Crystal	Symmetry	Method	Predicted E_g [eV]
Sr2Y2SiSnSe8	P3m1	ML-G0W0 with spin-orbit coupling	1.96
CsPdIO6	P312	ML-HSE06	3.38
cesium tetrachloromercurate	P21212	ML-DD-r2SCANH with spin-orbit coupling	5.86
MnIn17Ga18As35Se	Pm	ML-GW (G₀W₀@HSE06)	0.91
BaH2Te2O8	P21/c	ML-HSE06	4.24
Li2Au2I3F3	P21/c	ML-HSE06	0.98
CaCo(AsO4)2	C2/m	ML-HSE06	2.24
Ag2CdGeSe4	I-4	ML-GW (G₀W₀@r2SCAN)	1.05
Ti4VC4	C2/m	ML-HSE06	0.00
La3YScBi3S12	P-1	ML-DD-RSH-CAM with spin-orbit coupling	2.29
Zr5S4	I4/m	ML-HSE06	0.00
Mn3WO6	R-3	ML-DD-RSH-CAM with spin-orbit coupling	3.40